Properties predicted by machine learning (not calculations).

Crystal, Space group, System, Theory, Remark, Result
Cu2Au5Si, "Cmmm, #65", -, ML-r2SCAN, -, unscreened Drude plasma energy 6.04 eV
C18H15Cl6NO5, "P1, #1", -, ML-r2SCAN+rVV10, -, density of states effective mass of holes 10.3 m₀
NiBeFe2Si2O8, "R3, #146", -, ML-r2SCAN+U, -, volumetric mass density 4.12 g/cm³
CaAgSF, P4/nmm, "interstitial H, in the growth that favours it most", ML-r2SCAN with HSE06 band edges, further charges may be stable, formation energy at the VBM for charge state -1 4.22 eV
MgRh4Zn2Ge, "P4/mmm, #123", -, ML-r2SCAN, -, absorptive part of the interband relative permittivity at 0.5 eV 23.6
KFeO(CO3), "P21/c, #14", -, ML-HSE06, -, n 1.74
CsLaZnSe3, Cmcm, -, ML-r2SCAN+rVV10 and r2SCAN, -, integrated molar absorption coefficient of the strongest IR band 341 km/mol
Sc4SnTe2Se, "P2/m, #10", -, ML-r2SCAN+rVV10, -, estimated Eg^SOC 0.00 eV